non-crystalline silicon-arsenic-sulfur (6 at.% Si, 5 at.% As and 89 at.% S) / ML-r²SCAN+D3 (remark: a learned potential made the glass) / estimated bandgap without tail states: 2.51 eV
non-crystalline gallium-germanium-selenium (8 at.% Ga, 33 at.% Ge and 59 at.% Se) / ML-HSE06 (remark: a learned potential made the glass) / estimated bandgap without tail states: 2.13 eV
non-crystalline Al-La-Si-O (cation ratio Al:La:Si = 66:18:16) / ML-r2SCAN (remark: a learned potential made the glass) / estimated band gap including tail states: 4.24 eV
non-crystalline arsenic-tellurium (57 at.% As and 43 at.% Te) / ML-HSE06 (remark: a learned potential made the glass) / estimated bandgap without tail states: 1.37 eV
non-crystalline gallium-germanium-tellurium-selenium (10 at.% Ga, 39 at.% Ge, 35 at.% Te and 16 at.% Se) / ML-HSE06 (remark: a learned potential made the glass) / estimated bandgap without tail states: 1.46 eV
amorphous Si0.74La0.19Ti0.07O0.953N0.635 / ML-r2SCAN (remark: a learned potential made the glass) / estimated band gap including tail states: 2.34 eV
amorphous Sb13As12Se54Pd21 / ML-HSE06 (remark: a learned potential made the glass) / estimated bandgap without tail states: 1.92 eV
amorphous Te47Mg37Sc16 oxynitride with 22% N / ML-HSE06 (remark: a learned potential made the glass) / estimated band gap including tail states: 3.18 eV
non-crystalline Sr25.1Si16Ta2.2O44.8N11.9 / ML-HSE06 (remark: a learned potential made the glass) / estimated band gap including tail states: 3.80 eV
non-crystalline Ti-Mg-Ta-Si-O (cation ratio Ti:Mg:Ta:Si = 41:27:21:11) / ML-r2SCAN (remark: a learned potential made the glass) / estimated band gap including tail states: 3.17 eV
non-crystalline arsenic-tellurium-selenium-sulfur (17 at.% As, 32 at.% Te, 14 at.% Se and 37 at.% S) / ML-HSE06 (remark: a learned potential made the glass) / estimated bandgap without tail states: 1.74 eV
non-crystalline Ta-Si-La-O (cation ratio Ta:Si:La = 48:33:19) / ML-r2SCAN (remark: a learned potential made the glass) / estimated band gap including tail states: 3.92 eV
non-crystalline Ta-Si-La-Al-O (cation ratio Ta:Si:La:Al = 43:30:24:3) / ML-r2SCAN (remark: a learned potential made the glass) / estimated band gap including tail states: 3.99 eV
non-crystalline Si-Ti-Sr-O (cation ratio Si:Ti:Sr = 62:23:15) / ML-HSE06 (remark: a learned potential made the glass) / estimated band gap including tail states: 4.62 eV
non-crystalline germanium-silicon-arsenic-tellurium (50 at.% Ge, 9 at.% Si, 30 at.% As and 11 at.% Te) / ML-HSE06 (remark: a learned potential made the glass) / estimated bandgap without tail states: 1.48 eV
non-crystalline SiAs2Te2 / ML-HSE06 (remark: a learned potential made the glass) / estimated bandgap without tail states: 1.60 eV
non-crystalline silicon-arsenic-tellurium (31 at.% Si, 13 at.% As and 56 at.% Te) / ML-r²SCAN+D3 (remark: a learned potential made the glass) / estimated bandgap without tail states: 1.31 eV
amorphous Si62Ta29Sr9 oxynitride with 13% N / ML-HSE06 (remark: a learned potential made the glass) / estimated band gap including tail states: 4.03 eV
non-crystalline SbTe3 / ML-r²SCAN+D3 (remark: a learned potential made the glass) / estimated bandgap without tail states: 0.85 eV
non-crystalline germanium-antimony-sulfur (16 at.% Ge, 14 at.% Sb and 70 at.% S) / ML-r²SCAN+D3 (remark: a learned potential made the glass) / estimated bandgap without tail states: 2.11 eV
amorphous Si0.85Sc0.15O1.172N0.502 / ML-HSE06 (remark: a learned potential made the glass) / estimated band gap including tail states: 4.36 eV
non-crystalline Al22Si14Sc4O46.2N13.8 / ML-r2SCAN (remark: a learned potential made the glass) / estimated band gap including tail states: 3.32 eV
amorphous As68Ta32 oxynitride with 16% N / ML-r2SCAN (remark: a learned potential made the glass) / estimated band gap including tail states: 2.65 eV
non-crystalline gallium-silicon-tellurium-selenium (54 at.% Ga, 10 at.% Si, 24 at.% Te and 12 at.% Se) / ML-HSE06 (remark: a learned potential made the glass) / estimated bandgap without tail states: 1.84 eV